Crystal, Symmetry, System, Functional, Remark, Result
a-Se₀.₃₂Si₀.₃₁Ge₀.₂₆As₀.₁₁, -, -, ML-r2SCAN+D3, a learned potential made the glass, energy of formation per atom -0.10 eV per atom
film of SrMg(111) on PbSe(100), -, -, ML-r2SCAN+rVV10 with HSE06 band edges, this method failed a lab check, n-type Schottky barrier height -0.26 eV
YSc₂Ag₃Te₆, "P-1, #2", 300 K, ML-DFT-r2SCAN, -, lattice thermal conductivity without isotope scattering 0.62 W/(m·K)
Sc₄AgZn₃, "R-3m, #166", (01-15) surface, ML-DFT-r2SCAN, -, surface energy 1.50 J/m²
Sn₂NaVTe₄, "Fddd, #70", "neutral vacant Na site (Va_Na), Na-rich conditions", ML-r2SCAN+rVV10, -, energy of formation 1.69 eV
amorphous Te68Ge11Nb11La10 oxide, -, -, ML-r2SCAN with HSE06's shift, a learned potential made the glass; this method failed a lab check, estimated Tauc bandgap Eg 3.71 eV
Au(100)/ML GeS, -, -, ML-r2SCAN+rVV10, -, unrelaxed work of separation W_sep 0.98 J/m²
MnAlBO5, P-1, "O migration by the vacancy mechanism, charge: -2, path: the easiest", ML-HSE06 on a learned potential's paths, -, E_mig 1.41 eV